Estimates for ideal, clean interfaces

## Fm-3m LiI(111) on P21/c Bi2O3(10-1)
estimated r2SCAN+rVV10 results
W_sep: 0.59 J m⁻²

## PtGe(001) on a TlBiS2(01-12) substrate
estimated r2SCAN+rVV10 results
remark: this method failed a lab check: work of separation
W_sep: 0.94 J m⁻²

## TmMg(110) on a MgAg(100) substrate
estimated r2SCAN+rVV10 results
W_sep: 2.23 J m⁻²

## ZrGe(001) on a SrGa2Te4(110) substrate
estimated r2SCAN+rVV10 results
remark: this method failed a lab check: work of separation
W_sep: 1.17 J m⁻²